# A fitted model's guesses for real and hypothetical materials (not simulated directly)

Within ML-DFT (r2SCAN), Ca₈GaMg₂ (C2/m) is found to have a second-order elastic constant C33 of 38 GPa.

LaNd₂MnInS₇ (C2) was studied in ML-DFT (r2SCAN), where its second-order elastic constant C33 equals 98 GPa.

Ru₂BeNb (R3̄m) was studied in ML-DFT (r2SCAN), where its second-order elastic constant C33 equals 394 GPa.

Sc₄ZrN₅ (Immm) was studied in ML-DFT (r2SCAN), where its second-order elastic constant C33 equals 456 GPa.

Within ML-DFT (r2SCAN), La₂YMg₃ (P4/mmm) is found to have a second-order elastic constant C33 of 50 GPa.

Within ML-DFT (r2SCAN), Be2TaN3 (Cmc21) is found to have a second-order elastic constant C33 of 340 GPa.

Within ML-r²SCAN+U and HSE06, SrLaCoGaO₅ (C2) is found to have a second-order elastic constant C33 of 228 GPa.

La2Pd3NaP4 (P-4m2) was studied in ML-DFT (r2SCAN), where its second-order elastic constant C33 equals 158 GPa.

Ga2HfZr9 (P4/mmm) was studied in ML-DFT (r2SCAN), where its second-order elastic constant C33 equals 144 GPa.

Within ML-r²SCAN+rVV10, C₆H₆RhCr₄ (Cc) is found to have a second-order elastic constant C33 of 182 GPa.

Sr₃Ga₂N₄ (Pnna) was studied in ML-DFT (r2SCAN), where its second-order elastic constant C33 equals 153 GPa.

Within ML-r²SCAN+rVV10, KPbPS₄ (Pnma) is found to have a second-order elastic constant C33 of 36 GPa.

Within ML-r²SCAN+U+rVV10, NaNiBr₃ (P6₃/mmc) is found to have a second-order elastic constant C33 of 53 GPa.

Y₈Mn₃Bi₃Se₂ (C2/m) was studied in ML-r²SCAN+rVV10, where its second-order elastic constant C33 equals 103 GPa.

La₃Ag₂Au (P4/mmm) was studied in ML-DFT (r2SCAN), where its second-order elastic constant C33 equals 83 GPa.

Ag₂ZrSe₃ (C2/m) was studied in ML-DFT (r2SCAN), where its second-order elastic constant C33 equals 75 GPa.